Task: estimate the ML-r²SCAN+rVV10 result for δ-Ni2Si(001) on a monoclinic hafnium triselenide (001) substrate (remark: this method failed a lab check).
Answer: work of separation (WoS) 1.22 J/m²

Task: estimate the ML-PBEsol + SOC result for hexagonal IrSb (iridium antimonide) [P6_3/mmc].
Answer: resistivity ρ at 300 K 24.6 μΩ·cm

Q: What does ML-r²SCAN+rVV10 with HSE06 band edges give for Cu3Au(111) on MgF2(101) (rutile structure)?
A: The Schottky barrier Φ_n is 3.47 eV.

Task: estimate the ML-HSE result for orthorhombic NaGdV2N4 (sodium gadolinium vanadium nitride) [Pca2_1].
Answer: formation energy from the elements -1.11 eV/atom

Task: estimate the ML-r²SCAN result for YCo4Ag [F-43m].
Answer: plasma frequency ω_p 3.97 eV

Task: estimate the ML-r²SCAN result for Dy on c-BN(001).
Answer: interfacial energy 0.88 J/m²

Q: What does ML-r²SCAN with HSE06 band edges give for a Na vacancy defect in monoclinic BaNaScS3 (barium sodium scandium sulfide) [P2_1/m] (growth conditions most conducive to defect formation) (remark: further charges may be stable)?
A: The defect formation enthalpy with the Fermi energy at midgap is 0.34 eV.

Task: estimate the ML-r²SCAN+rVV10 result for scandium(0001)/monolayer gallium telluride.
Answer: unrelaxed separation energy per unit area 2.90 J/m²

Q: What does ML-r²SCAN give for a (10-11)-oriented surface of rhombohedral Tb3Gd2AlO9 (terbium gadolinium aluminum oxide) [R3m]?
A: The surface energy is 1.17 J/m².

Task: estimate the ML-GGA-PBEsol result for monoclinic Li2Nb3O3 (lithium niobium oxide) [P2/m].
Answer: estimated energy band gap 0.00 eV

Q: What does ML-r²SCAN+rVV10 give for monoclinic FrIrHCl6 [Pm]?
A: The effective mass (holes) is 4.5 m₀.

Task: estimate the ML-r²SCAN on a learned potential's paths result for Al vacancy diffusion in orthorhombic Al4C5 (aluminum carbide) [Pbam] (path: the easiest).
Answer: E_mig 1.19 eV